Approximate values from a learned model for materials that may not exist (not calculations).

With ML-r2SCAN meta-GGA, we obtain for LaAg4Ga2 (space group Cmmm) an interband ε2 (1.5 eV) of 17.
With ML-r2SCAN meta-GGA, we obtain for BaMgCuSi<sub>2</sub> (space group I-4m2) a mean interband ε2 from 800 to 2500 nm of 12.